Estimates for ideal, clean interfaces

fcc Cu(110) on a hexagonal Ti₃Se₄(10-10) substrate / estimated r2SCAN+rVV10 / ideal work of separation 1.71 J/m^2
cubic YbHg(110) on a cubic NiMnSb(110) substrate / estimated r2SCAN+rVV10 / ideal work of separation 1.98 J/m^2